Estimates for ideal, clean interfaces

tetragonal Si<sub>3</sub>Ge(112) [diamond structure (110)] covered by tetragonal VNi<sub>3</sub>(112) | ML-r2SCAN+rVV10 (remark: this method failed a lab check: work of separation) | W<sub>sep</sub>: 3.75 J/m^2
Sb(0001) on SiO2(001) (α-cristobalite structure) | ML-r2SCAN+rVV10 (remark: this method failed a lab check: a work of adhesion's change between two substrates) | W<sub>sep</sub>: 0.81 J/m^2
cubic Ni<sub>3</sub>Ge(110) covered by tetragonal Mo<sub>5</sub>Si<sub>3</sub>(110) | ML-r2SCAN+rVV10 | W<sub>sep</sub>: 5.08 J/m^2
tetragonal Nb<sub>3</sub>Si<sub>2</sub>(110) covered by hexagonal LiPd(0001) | ML-r2SCAN+rVV10 | W<sub>sep</sub>: 3.89 J/m^2
orthorhombic Cs<sub>2</sub>S(100) covered by hexagonal Ti(10-11) | ML-r2SCAN+rVV10 (remark: this method failed a lab check: work of separation) | W<sub>sep</sub>: 0.84 J/m^2
Pnnm NiSb2(010) on Fm-3m TbTe(100) | ML-r2SCAN+rVV10 | W<sub>sep</sub>: 1.05 J/m^2
hexagonal Ti<sub>2</sub>GaC(0001) covered by cubic PrCd(111) | ML-r2SCAN+rVV10 | W<sub>sep</sub>: 2.75 J/m^2
cubic Cu(111) covered by cubic MgAu(100) | ML-r2SCAN+rVV10 | W<sub>sep</sub>: 2.71 J/m^2